Neural-network predictions for possibly hypothetical materials (not calculations):

[ML-r2SCAN+rVV10] La2Si2O7(001) with a CuAl2(211) overlayer, fit 2 (remark: this method failed a lab check): W_sep = 1.12 J/m2
[ML-r2SCAN+rVV10] amorphous As39W37Se24 (remark: a learned potential made the glass): Young's modulus = 67 GPa
[ML-r2SCAN+rVV10 with HSE06 band edges] film of Co(0001) on Hf-terminated SrHfO3(010): n-type SBH = 2.58 eV
[ML-r2SCAN] TbZnGeH (space group P4/nmm): bulk resistivity at room temperature = 42.1 micro-ohm cm